Estimates for ideal, clean interfaces

compound; method; remark; work of separation [J/m²]
rhenium(0001) deposited on cubic carbon(110); estimated r2SCAN+rVV10; this method failed a lab check: work of separation; 5.19